amorphous (Y2O3)0.346(SiO2)0.496(Li2O)0.105(P2O5)0.053 | ML-DFT (r2SCAN) (remark: a learned potential made the glass) | static dielectric constant 11.0
amorphous Mg0.7Si0.3O0.423N0.584 | ML-DFT (r2SCAN) (remark: a learned potential made the glass) | static dielectric constant 10.4
amorphous Hf56Ta26Zr10Al8 oxide | ML-DFT (r2SCAN) (remark: a learned potential made the glass) | static dielectric constant 18.7
amorphous (GeO2)0.553(ZrO2)0.383(K2O)0.064 | ML-DFT (r2SCAN) (remark: a learned potential made the glass) | static dielectric constant 11.1
amorphous Al0.64Si0.36O1.081N0.4 | ML-DFT (r2SCAN) (remark: a learned potential made the glass) | static dielectric constant 8.0
amorphous La80Zr20 oxynitride with 8% N | ML-DFT (r2SCAN) (remark: a learned potential made the glass) | static dielectric constant 26.7
amorphous Ge44As24S32 | ML-DFT (r2SCAN) (remark: a learned potential made the glass) | static dielectric constant 18.1
amorphous (K2O)0.295(SiO2)0.561(P2O5)0.144 | ML-DFT (r2SCAN) (remark: a learned potential made the glass) | static dielectric constant 5.84
amorphous (SiO2)0.789(Al2O3)0.067(PbO)0.1(P2O5)0.044 | ML-DFT (r2SCAN) (remark: a learned potential made the glass) | static dielectric constant 5.00
amorphous Ti36La31Al22Y11 oxide | ML-DFT (r2SCAN) (remark: a learned potential made the glass) | static dielectric constant 20.5
amorphous W53Sc47 oxide | ML-DFT (r2SCAN) (remark: a learned potential made the glass) | static dielectric constant 13.5
amorphous (TiO2)0.455(TeO2)0.409(Bi2O3)0.08(Nb2O5)0.057 | ML-DFT (r2SCAN) (remark: a learned potential made the glass) | static dielectric constant 26.2
amorphous (BaO)0.59(SiO2)0.33(MgO)0.08 | ML-DFT (r2SCAN) (remark: a learned potential made the glass) | static dielectric constant 12.9
amorphous Y36Si43Te21 | ML-DFT (r2SCAN) (remark: a learned potential made the glass) | static dielectric constant 18.2
amorphous Ge29Sb32Te20S19 | ML-DFT (r2SCAN) (remark: a learned potential made the glass) | static dielectric constant 31.1
amorphous (SnO2)0.5(GeO2)0.337(La2O3)0.122(In2O3)0.041 | ML-DFT (r2SCAN) (remark: a learned potential made the glass) | static dielectric constant 14.7
amorphous (La2O3)0.73(Al2O3)0.27 | ML-DFT (r2SCAN) (remark: a learned potential made the glass) | static dielectric constant 22.0
amorphous (Y2O3)0.595(La2O3)0.129(SiO2)0.155(HfO2)0.121 | ML-DFT (r2SCAN) (remark: a learned potential made the glass) | static dielectric constant 18.7
amorphous Y62N31Sr7 oxynitride with 18% N | ML-DFT (r2SCAN) (remark: a learned potential made the glass) | static dielectric constant 17.9
amorphous Ti40Zr35Ta25 oxynitride with 14% N | ML-DFT (r2SCAN) (remark: a learned potential made the glass) | static dielectric constant 26.6
amorphous (Al2O3)0.504(TiO2)0.279(SiO2)0.171(La2O3)0.047 | ML-DFT (r2SCAN) (remark: a learned potential made the glass) | static dielectric constant 11.3
amorphous Si0.58Al0.3Ca0.12O0.92N0.54 | ML-DFT (r2SCAN) (remark: a learned potential made the glass) | static dielectric constant 8.1
amorphous (Lu2O3)0.53(Bi2O3)0.47 | ML-DFT (r2SCAN) (remark: a learned potential made the glass) | static dielectric constant 19.4
amorphous (Nb2O5)0.481(TiO2)0.385(ZrO2)0.133 | ML-DFT (r2SCAN) (remark: a learned potential made the glass) | static dielectric constant 25.7